Neither calculated nor measured, every value below is a machine-learned model's estimate of what the named method would find. Some random noise has been added.

Going by estimated r2SCAN meta-GGA, the segregation energy for an interstitial manganese atom at the LaSi₂/SiGe(110) interface (remark: an idealized interface) should be about -1.49 eV.
Checked the estimated r2SCAN meta-GGA solute segregation energy (energy with the dopant at its preferred interface site less that with it in the semiconductor) for one zirconium atom in an interstitial position sitting between the Hf₅Ge₃ film and the Si(111) surface (remark: an idealized interface) and got -3.5 eV.
Turning to a single aluminum interstitial placed at the Rh₂Sn-on-Si(111) interface (remark: an idealized interface), the estimated r2SCAN meta-GGA interface segregation energy amounts to about -2.78 eV.
Our estimated r2SCAN meta-GGA estimate of the segregation energy (dopant energy at the best interface site minus that inside the semiconductor) for one molybdenum atom in an interstitial position sitting between the HfGe (FeB type) film and the Si(110) surface (remark: an idealized interface) is about -2.9 eV.
The segregation energy (energy change on moving the dopant from inside the semiconductor to its most stable interface site) for an interstitial sodium atom at the interface of SiGe(100) with an overlayer of Ti₂Pd₃ (relaxed from COD 1522188) (remark: an idealized interface), according to estimated r2SCAN meta-GGA, is -1.42 eV.
System: substitutional aluminum in the interfacial region of TiCu₂Al (relaxed from COD 1541231)/Si(111) (remark: an idealized interface); functional: estimated r2SCAN meta-GGA; interface segregation energy: -1.51 eV.
